Estimates, from a fitted model

# ML-estimated phonon thermal conductivity [W/(m K)]
V4GeSe4S4 = 4.01